Machine-learning estimates for known or invented materials (not calculations):

ML-r2SCAN predicts that Ga3CoNi4Mo4 intermetallic [P-62m, no. 189] has an interband ε2 (1.5 eV) of 37.4.